Properties predicted by machine learning for possibly hypothetical materials (not calculations):

ML-r²SCAN+rVV10 gives trigonal Zn5CaAs4 [P-3m1, trigonal] a mean lattice thermal conductivity with one isotope of each element at 300 K by the Boltzmann equation in r2SCAN of 1.85 W/(m K).
ML-r²SCAN+rVV10 predicts that triclinic C12H17PS [P1, triclinic] (evaluated at temperature T = 300 K) has an isotopically pure lattice thermal conductivity of 1.45 W/(m K).
ML-r²SCAN+rVV10 gives rhombohedral KRb2P [R3m, rhombohedral] (temperature: 300) a mean lattice thermal conductivity with one isotope of each element at 300 K by the Boltzmann equation in r2SCAN of 0.69 W/(m K).
ML-r²SCAN+U predicts that monoclinic CaGe2VO6 [C2/c, monoclinic] (evaluated at temperature T = 300 K) has an isotopically pure lattice thermal conductivity of 6.1 W/(m K).
ML-r²SCAN+U predicts that Ti3V2GaRu9RhO24 [P4/mmm] (at 300 K) has an isotopically pure lattice thermal conductivity of 14.6 W/(m K).
ML-r2SCAN gives triclinic Zn3GdKTe5Se6 [P1, triclinic] (temperature: 300) a mean lattice thermal conductivity with one isotope of each element at 300 K by the Boltzmann equation in r2SCAN of 0.46 W/(m K).
ML-r2SCAN gives Li3Ag4AsS6 [R3] (temperature: 300) a mean lattice thermal conductivity with one isotope of each element at 300 K by the Boltzmann equation in r2SCAN of 0.47 W/(m K).
ML-r²SCAN+U predicts that monoclinic MnMgLa2Sr2O8 [P2_1, monoclinic] (evaluated at temperature T = 300 K) has an isotopically pure lattice thermal conductivity of 2.65 W/(m K).
ML-r2SCAN gives orthorhombic KHgI3·H2O [Pna2_1, orthorhombic] (evaluated at temperature T = 300 K) an isotopically pure lattice thermal conductivity of 0.35 W/(m K).
ML-r²SCAN+rVV10 predicts that monoclinic ordered CdSnAs0.5P1.5 [C2, monoclinic] (temperature: 300) has a mean lattice thermal conductivity with one isotope of each element at 300 K by the Boltzmann equation in r2SCAN of 13.0 W/(m K).
ML-r2SCAN predicts that double perovskite ScBa2SbO6 (evaluated at temperature T = 300 K) has an isotopically pure lattice thermal conductivity of 9.2 W/(m K).
ML-r2SCAN gives cubic MoLa2N4 [Fd-3m, cubic] (temperature: 300) a mean lattice thermal conductivity with one isotope of each element at 300 K by the Boltzmann equation in r2SCAN of 4.5 W/(m K).
ML-r2SCAN gives YbRhF6 [Fm-3m] (temperature: 300) a mean lattice thermal conductivity with one isotope of each element at 300 K by the Boltzmann equation in r2SCAN of 4.6 W/(m K).
ML-r²SCAN+rVV10 predicts that tetragonal ordered Cs0.5Rb0.5InS0.5Se1.5 [P4/mbm, tetragonal] has a mean lattice thermal conductivity with one isotope of each element at 300 K by the Boltzmann equation in r2SCAN of 1.20 W/(m K).
ML-r²SCAN+rVV10 predicts that SbAuSBr4O5 [P21] (at 300 K) has an isotopically pure lattice thermal conductivity of 0.59 W/(m K).
ML-r²SCAN+U predicts that cubic ordered Ba0.5Ca0.5Hf0.5Zr0.5O3 [F-43m, cubic] (evaluated at temperature T = 300 K) has an isotopically pure lattice thermal conductivity of 2.64 W/(m K).